Estimates, from a fitted model

For each compound: ML-estimated band gap [eV]; ML-estimated thermal expansion coefficient [10⁻⁶ K⁻¹]; ML-estimated melting temperature [kelvin]
SrBiBSe4: 1.62 17.4 1011
mercury dihydride: 3.70 30.5 302
KCd2Ga3S7: 3.05 10.3 1223
Zn0.96Mn0.04Te: 2.29 8.1 1415
InAl2Te3: 1.54 16.7 1013
Ge0.32Ba0.68S: 2.62 14.1 1426
Re2Se2O13: 3.04 21.2 654
KZrAuSe3: 1.12 19.0 1187